Compound	Symmetry	Functional	Result
triclinic BaAgF₆ (barium silver fluoride)	#2	ML-hybrid DFT (HSE06)	normal-incidence reflectance below the band gap 0.09
hexagonal BH₃O₃	#176	ML-DFT (r2SCAN)	lattice vibrational free energy at 100 K 195 meV/atom
Co4Pd5Rh	P4/mmm	ML-DFT (r2SCAN)	imaginary dielectric function ε2 (interband only) at 1 eV 41
monoclinic Al₂Li₁₂O₁₃Te	#4	ML-DFT (r2SCAN)	predicted band gap including spin-orbit coupling 3.5 eV